Properties predicted by machine learning for real and hypothetical materials (not first-principles results)

According to ML-r2SCAN+rVV10, C11H10N4O3S2 (P-1) has a minimum lattice thermal conductivity of 0.9 W/(m K). According to ML-r²SCAN, AgPdMn (Cm) (remark: probably metallic, and in good metals electrons carry most of the heat) has a minimum lattice thermal conductivity of 0.78 W/(m K). At the ML-r²SCAN level, NiCoBaAs2 (I-4m2) (remark: probably metallic, and in good metals electrons carry most of the heat) shows a minimum lattice thermal conductivity of 0.68 W/(m K). At the ML-r²SCAN level, Ag3TlP3F12 (R-3) shows a minimum lattice thermal conductivity of 0.43 W/(m K). At the ML-r²SCAN level, Ge3Ir2Se3 (R-3) shows a minimum lattice thermal conductivity of 0.83 W/(m K). At the ML-r²SCAN level, Ga3NiBa2 (Pmm2) (remark: probably metallic, and in good metals electrons carry most of the heat) shows a minimum lattice thermal conductivity of 0.43 W/(m K). According to ML-r²SCAN, Ta2Se (I4/mmm) (remark: probably metallic, and in good metals electrons carry most of the heat) has a minimum lattice thermal conductivity of 0.60 W/(m K). At the ML-r²SCAN level, AuIr3YB (P6/mmm) (remark: probably metallic, and in good metals electrons carry most of the heat) shows a minimum lattice thermal conductivity of 0.82 W/(m K).